Estimates, from a fitted model

Columns: ML-estimated band gap [electronvolts]; ML-estimated Debye temperature Θ_D [K]
Ga₁.₉₃Sn₀.₀₇O₃ (C2/m, monoclinic) | 4.84 547
CsErCdSe₀.₇₅O₂.₂₅ | 3.11 226
SmCu₀.₉₅Ag₀.₀₅S₂ | 2.19 297
LiP₃S₆Zn | 2.57 258
RuS₁.₉₅₀₃Se₀.₀₁₉₇ | 1.37 546
AlNaO₈Rh₄ | 1.95 432
Ge₀.₈₇Ti₀.₁₃O₂ | 4.08 556
Bi₂Fe₂Gd₂O₉ | 2.10 346
GeK₂O₉Si₃ | 6.56 562
As₃N₃NbO₇Ru | 2.08 308
Cl₅KTl₃ | 3.35 129
Cl₃O₁₂Sm | 7.51 288
Te₀.₇O₀.₃ | 1.11 176
Mg₀.₁Co₁.₉GeO₄ | 3.26 526
AgGaCr4Te8 | 0.27 184
BaSe₀.₉₉S₀.₀₁ | 3.52 206
Zn0.99Cd0.01S (F-43m) | 3.61 339
Ag₃O₃Sb (R3c, rhombohedral) | 2.33 162
LaFe₀.₇₇Ni₀.₂₃O₃ | 2.02 446
Ba₂CdO₇Si₂ | 5.14 370
Li₃B₀.₀₁N₀.₉₉ | 2.22 672
AgGaSr₂Te₄ | 1.15 180
Ca₀.₇Sr₀.₃ZrAl₉AuO₁₈ | 4.28 704
In₂S₀.₀₆Se₂.₉₄ | 1.73 179